Estimates, from a fitted model

ML-estimated bandgap [electron-volts]
BSbS4 2.38
intermetallic KGa 0.88
Bi11.25Y0.75TiO20 (bismuth yttrium titanium oxide) 3.14
Ta2NiS6 (tantalum nickel sulfide) 0.56
Ag2In1.8Bi0.2Se3S 1.39
C4SBr4O2 (C2/c, no. 15) 2.88
Si3As3Pt 1.04
InAg(MoO4)2 2.76
CuSb0.7Ta1.3O6 2.48
La2SnBr2 (lanthanum tin bromide) 0.54
Mo0.92Co0.08O2 (molybdenum cobalt oxide) 1.02
Sn0.67Co0.33O2 (tin cobalt oxide) 1.77
RuSi0.1Ge0.9 0.22
BaCe2Ta2V2O14 1.90
LaOBr0.99Cl0.01 5.39
CaCu2GeS4 2.48